Rough figures, taken from calculations and perturbed at random

| compound | space group | system | theory | remark | result |
|---|---|---|---|---|---|
| GaN | - | interstitial Si (Si_i) diffusion, 2+ charge state | approximate HSE06 | In r2SCAN a form with the displaced host atom further from the guest, or the host further rearranged, lies up to 0.3 eV below the lowest compact form | energy barrier for migration within the (0 0 1) plane 0.81 eV |
| rhombohedral LaAlO3 | - | interstitial Co (Co_i) diffusion, 1+ charge state | approximate r2SCAN | At the highest saddle the closed shell isn't the lowest electronic state; If the spin changes on the way, to 2 unpaired electrons, the barrier in r2SCAN could be as low as 1.99 eV; If the spin changes on the way, to 2 unpaired electrons, the barrier in HSE06 could be as low as 1.74 eV | migration barrier height along [1 2 -1] 2.64 eV |
| bixbyite Sc2O3 | - | interstitial La (La_i) diffusion, 3+ charge state | approximate HSE06 | - | ΔE_m for 3D migration 3.37 eV |
| α-quartz SiO2 | - | interstitial Ga (Ga_i) diffusion, 3+ charge state | approximate HSE06 | - | migration barrier height along [0 0 1] 0.39 eV |
| rhombohedral YOF | - | interstitial Sb (Sb_i) diffusion, 5+ charge state | approximate r2SCAN | r2SCAN's barrier changed by +0.55 eV from the smaller supercell to the larger, so it may not be converged in the cell's size; In r2SCAN a form with the displaced host atom further from the guest, or the host further rearranged, lies up to 0.5 eV below the lowest compact form; In r2SCAN the search met a form with two or more host atoms on other elements' sites, 2.2 eV under the path's top; The r2SCAN search in 96 sites also met a path whose top is at only about 1.3 eV; The lowest form's or the saddle's largest moves, in the smaller cell and then in HSE06, add up to over 0.8 Å, so HSE06's value is less sure | energy barrier for migration within the (0 0 1) plane 2.75 eV |
| ordered zinc-blende InGaAs2 | - | interstitial Fe (Fe_i) diffusion, 2+ charge state, unpaired electrons: 4 | approximate r2SCAN | The search reached its limit of time before it had tried every likely hop, so a lower path is likelier than usual | energy barrier for migration within the (0 0 1) plane 0.65 eV |
| BN | F-43m | Fe migration by the interstitial mechanism, zinc-blende, charge +2 | approximate r2SCAN | At the highest saddle the closed shell isn't the lowest electronic state | ΔE_m for 3D migration 2.81 eV |
| α-quartz GeO2 | - | diffusion of the Cl_O-V_O complex, 3+ charge state | approximate HSE06 | The guest and the vacancy have formal charges of one sign, so they may repel, and be kept together only by the definition | migration barrier height along [0 0 1] 2.4 eV |
| Al2O3 | R-3c | Cl migration by the interstitial mechanism, corundum, charge +1 | approximate r2SCAN | - | ΔE_m for 3D migration 1.63 eV |
| bixbyite Y2O3 | - | interstitial Sb (Sb_i) diffusion, 5+ charge state | approximate HSE06 | r2SCAN's barrier changed by -0.42 eV from the smaller supercell to the larger, so it may not be converged in the cell's size; In r2SCAN a form with the displaced host atom further from the guest, or the host further rearranged, lies up to 0.3 eV below the lowest compact form | ΔE_m for 3D migration 1.88 eV |
| zinc-blende ZnS | - | interstitial Si (Si_i) diffusion, 4+ charge state | approximate r2SCAN | In r2SCAN a form with the displaced host atom further from the guest, or the host further rearranged, lies up to 0.5 eV below the lowest compact form | ΔE_m for 3D migration 2.03 eV |
| GaP | F-43m | vanadium migration by the interstitial mechanism, zinc-blende, charge +2, unpaired electrons: 3 | approximate r2SCAN | - | ΔE_m for 3D migration 1.36 eV |